## Cu₅Ni₆Ta [P2/m]
ML-DFT (r2SCAN) results
imaginary part of the interband dielectric function at 1.25 eV: 44.7

## Ba4Rh3Ir [I4/mmm]
ML-DFT (r2SCAN) results
imaginary part of the interband dielectric function at 1.25 eV: 21.3

## SnCu₂Na [R3̄m]
ML-r2SCAN+rVV10 results
imaginary part of the interband dielectric function at 1.25 eV: 7.3

## ZnBaRhLa₂ [P2₁/m]
ML-DFT (r2SCAN) results
imaginary part of the interband dielectric function at 1.25 eV: 24.9

## ZnRhSc [Cmcm]
ML-DFT (r2SCAN) results
imaginary part of the interband dielectric function at 1.25 eV: 23.1

## Ba2Cu3Al4Sn [P-4m2]
ML-DFT (r2SCAN) results
imaginary part of the interband dielectric function at 1.25 eV: 20.4

## AuSn₂AgMgLa₂Na [F4̄3m]
ML-DFT (r2SCAN) results
imaginary part of the interband dielectric function at 1.25 eV: 23.0

## MoFe₂GaN₂ [P4/nmm]
ML-DFT (r2SCAN) results
imaginary part of the interband dielectric function at 1.25 eV: 28.7

## BiMg₂KN [P4/mmm]
ML-DFT (r2SCAN) results
imaginary part of the interband dielectric function at 1.25 eV: 2.54

## Zn₂RhCa₂ [C2/c]
ML-DFT (r2SCAN) results
imaginary part of the interband dielectric function at 1.25 eV: 24.6

## CuSnMg₄ [C2/m]
ML-DFT (r2SCAN) results
imaginary part of the interband dielectric function at 1.25 eV: 37.1

## VGdGe [P4/nmm]
ML-DFT (r2SCAN) results
imaginary part of the interband dielectric function at 1.25 eV: 18.2